Machine-learning estimates, not calculations

ML-estimated r2SCAN+rVV10 predicts that PdCoO2 (0001) [R-3m] on a SnF3 (111) [Fm-3m] substrate (remark: this method failed a lab check: work of separation) has a work of separation of 1.62 J/m².
ML-estimated r2SCAN+rVV10 predicts that Ta (100) [Im-3m] on a BaZnOS (010) [Cmcm] substrate (remark: this method failed a lab check: work of separation) has a work of separation of 1.19 J/m².
ML-estimated r2SCAN+rVV10 predicts that TiSe2 (0001) [P-3m1] on a KAuO2 (001) [Pmmm] substrate (remark: this method failed a lab check: work of separation) has a work of separation of 0.33 J/m².
ML-estimated r2SCAN+rVV10 predicts that Re (0001) [P63/mmc] on a HfO2 (001) [P42/nmc] substrate (remark: this method failed a lab check: work of separation) has a work of separation of 1.39 J/m².
ML-estimated r2SCAN+rVV10 gives VNi3 (001) [I4/mmm] on a TaS2 (0001) [P63/mmc] substrate a work of separation of 2.41 J/m².
ML-estimated r2SCAN+rVV10 gives LaPd3 (110) [Pm-3m] on a Th3P4 (110) [I-43d] substrate (remark: this method failed a lab check: work of separation) a work of separation of 2.71 J/m².
ML-estimated r2SCAN+rVV10 gives Pd3Te2 (010) [Cmcm] on a Hf2Ge (112) [I4/mcm] substrate a work of separation of 3.39 J/m².
ML-estimated r2SCAN+rVV10 predicts that P42/mnm MgF2(101) on P42/mnm ZnF2(101) has a work of separation of 1.83 J/m².